# Machine-learning estimates for possibly hypothetical materials (not first-principles results)

When Sr2SbI (R-3m) is calculated with ML-r²SCAN+rVV10, the electron effective mass is 0.4 m0.

We ran ML-r2SCAN on Cs4SnAs2F14 (P-1) and found that its electron effective mass is 3 m0.

When C16H12N8O2 (P-1) is calculated with ML-r²SCAN+rVV10, the electron effective mass is 5 m0.

We ran ML-r²SCAN+rVV10 on K2NaI3 (Immm) and found that its electron effective mass is 0.3 m0.

We ran ML-r²SCAN+U on TaMnO4 (I41md) and found that its electron effective mass is 3 m0.

We ran ML-r²SCAN+rVV10 on ThCl4 (I41/a) and found that its electron effective mass is 20 m0.

We ran ML-r²SCAN+U on Ba2Cu3O8 (P-1) and found that its electron effective mass is 5 m0.

We ran ML-r²SCAN+U on GeSbO4 (Pnc2) and found that its electron effective mass is 0.7 m0.

We ran ML-r2SCAN on Ra6ScAl3Cl4O10 (P-1) and found that its electron effective mass is 0.4 m0.

When AgCu3(HNbO4)2(NbO4) (Imm2) is calculated with ML-r²SCAN+U, the electron effective mass is 7 m0.

When Ca5TeSe4 (I4/m) is calculated with ML-r²SCAN+rVV10, the electron effective mass is 0.4 m0.

We ran ML-r²SCAN+rVV10 on BaSi7Ag2Te23 (P21/c) and found that its electron effective mass is 1.1 m0.